{"formula": "AlxGa1−xP (x = 0.9375)–In0.875Ga0.125As0.3125P0.6875 heterointerface, (001) orientation, at the in-plane lattice constant of AlP0.6875Sb0.3125", "xc": "ML-HSE06 with spin–orbit coupling", "remark": "this method failed a lab check", "conduction band offset ΔEc (positive if lower in the first layer) [eV]": 0.0}
{"formula": "InxGa1−xAs (x = 0.875)–ZnTe heterointerface, (001) orientation, at the in-plane lattice constant of InP", "xc": "ML-HSE06 with spin–orbit coupling", "remark": "this method failed a lab check", "conduction band offset ΔEc (positive if lower in the first layer) [eV]": 1.5}